## AuFe<sub>2</sub> (space group Fd-3m)
ML-DFT-r2SCAN results
magnitude of the spin polarization at the Fermi level: 50 %

## Pd<sub>6</sub>Sn<sub>8</sub>Ni<sub>3</sub>Ti<sub>4</sub> (space group R3m)
ML-DFT-r2SCAN results
magnitude of the spin polarization at the Fermi level: 2 %